Estimates, from a fitted model

For each compound: ML-estimated resistivity [μΩ cm]; ML-estimated bulk modulus [GPa]
YbPt0.4Pd1.6Sn 56, 120
Fe2GeC 105, 170
NaNi1.7Sb1.2As0.8 66, 52
NiPtIn 42.4, 170
Pnma Ba3Ti5S 189, 36
Al2Mo2C 89, 170
Cu0.05PdTe0.6Ge1.4 71, 90
AuTl2Sr 38.2, 46